# Approximate values from a learned model for possibly hypothetical materials (not calculations)

[ML-r2SCAN+rVV10 with HSE06 band edges] Os(0001) deposited on SiC(110) (zinc blende type): Schottky barrier to the conduction band = 0.8 eV
[ML-r2SCAN+rVV10 with HSE06 band edges] Ni(001) deposited on orthorhombic perovskite-structured NaTaO₃(010): Schottky barrier to the conduction band = 0.4 eV
[ML-r2SCAN+rVV10 with HSE06 band edges] RuAl(110) deposited on Ga₂O₃(112̄0) (corundum type): Schottky barrier to the conduction band = 0.6 eV
[ML-r2SCAN+rVV10 with HSE06 band edges] Pd(001) deposited on rock salt-structured KBr(110): Schottky barrier to the conduction band = 2.4 eV
[ML-r2SCAN+rVV10 with HSE06 band edges] W(110) deposited on wurtzite-structured ZnO(101̄0): Schottky barrier to the conduction band = -0.2 eV
[ML-r2SCAN+rVV10 with HSE06 band edges] Cd(0001) deposited on spinel-structured MgAl₂O₄(001): Schottky barrier to the conduction band = 3.0 eV
[ML-r2SCAN+rVV10 with HSE06 band edges] Pb(111) deposited on rock salt-structured NaF(110): Schottky barrier to the conduction band = 3.5 eV
[ML-r2SCAN+rVV10 with HSE06 band edges] Co(0001) deposited on scheelite-structured CaMoO₄(001): Schottky barrier to the conduction band = 0.7 eV
[ML-r2SCAN+rVV10 with HSE06 band edges] Pb(111) on SiO2(111) (α-cristobalite structure): Schottky barrier to the conduction band = 4.6 eV
[ML-r2SCAN+rVV10 with HSE06 band edges] Ba(110) deposited on β-NaFeO2-structured LiGaO₂(100): Schottky barrier to the conduction band = 0.6 eV
[ML-r2SCAN+rVV10 with HSE06 band edges] Pb(111) deposited on Sr-terminated orthorhombic perovskite-structured SrSnO₃(010): Schottky barrier to the conduction band = 0.6 eV
[ML-r2SCAN+rVV10 with HSE06 band edges] Ce(111) deposited on rock salt-structured NaCl(001): Schottky barrier to the conduction band = 1.5 eV
[ML-r2SCAN+rVV10 with HSE06 band edges] RuAl(110) deposited on In₂O₃(110) (bixbyite type): Schottky barrier to the conduction band = -0.4 eV
[ML-r2SCAN+rVV10 with HSE06 band edges] CuAu(101) deposited on orthorhombic perovskite-structured NaTaO₃(001): Schottky barrier to the conduction band = 0.4 eV
[ML-r2SCAN+rVV10 with HSE06 band edges] Mo(110) deposited on TiO2-terminated cubic perovskite-structured BaTiO₃(001): Schottky barrier to the conduction band = 0.0 eV
[ML-r2SCAN+rVV10 with HSE06 band edges] Zn(0001) on HfO2(100) (polar orthorhombic hafnia structure): Schottky barrier to the conduction band = 1.4 eV
[ML-r2SCAN+rVV10 with HSE06 band edges] Al(001) deposited on rock salt-structured BaO(001): Schottky barrier to the conduction band = 0.5 eV
[ML-r2SCAN+rVV10 with HSE06 band edges] Cu(111) deposited on Zr-terminated orthorhombic perovskite-structured SrZrO₃(101): Schottky barrier to the conduction band = 2.1 eV
[ML-r2SCAN+rVV10 with HSE06 band edges] CuAu(101) deposited on rock salt-structured LiF(110): Schottky barrier to the conduction band = 6.3 eV
[ML-r2SCAN+rVV10 with HSE06 band edges] Mo(110) deposited on zircon-structured HfSiO₄(101): Schottky barrier to the conduction band = 3.0 eV
[ML-r2SCAN+rVV10 with HSE06 band edges] AgMg(110) deposited on β-YF3-structured YF₃(010): Schottky barrier to the conduction band = 2.8 eV
[ML-r2SCAN+rVV10 with HSE06 band edges] Zn(0001) deposited on wolframite-structured MgWO₄(1̄11): Schottky barrier to the conduction band = 0.5 eV
[ML-r2SCAN+rVV10 with HSE06 band edges] Sb(0001) deposited on Hf-terminated orthorhombic perovskite-structured SrHfO₃(010): Schottky barrier to the conduction band = 3.4 eV
[ML-r2SCAN+rVV10 with HSE06 band edges] Pt(001) on B2O3(01−11) (trigonal boria structure): Schottky barrier to the conduction band = 4.1 eV
[ML-r2SCAN+rVV10 with HSE06 band edges] Ir(001) deposited on rock salt-structured CaO(001): Schottky barrier to the conduction band = 2.9 eV
[ML-r2SCAN+rVV10 with HSE06 band edges] Zn(0001) on YTaO4(010) (M′-fergusonite structure): Schottky barrier to the conduction band = 1.0 eV
[ML-r2SCAN+rVV10 with HSE06 band edges] Be(0001) deposited on wolframite-structured ZnWO₄(010): Schottky barrier to the conduction band = 0.6 eV
[ML-r2SCAN+rVV10 with HSE06 band edges] K(110) deposited on A-type sesquioxide-structured La₂O₃(0001): Schottky barrier to the conduction band = 0.8 eV
[ML-r2SCAN+rVV10 with HSE06 band edges] Pb(111) deposited on TiO₂(101) (rutile type): Schottky barrier to the conduction band = 0.4 eV
[ML-r2SCAN+rVV10 with HSE06 band edges] CuZn(110) on HfGeO4(001) (scheelite structure): Schottky barrier to the conduction band = 1.7 eV
[ML-r2SCAN+rVV10 with HSE06 band edges] CoAl(110) deposited on rutile-structured ZnF₂(110): Schottky barrier to the conduction band = 1.4 eV
[ML-r2SCAN+rVV10 with HSE06 band edges] Co(0001) deposited on zircon-structured ZrSiO₄(100): Schottky barrier to the conduction band = 2.1 eV